Surrogate-model predictions

1. 2H-molybdenum(IV) sulfide, S-site Cl paired with Mo-site Y: surrogate hybrid DFT (HSE06) (remark: shallow levels aren't counted) acceptor ionization energy (0/−1) 0.25 eV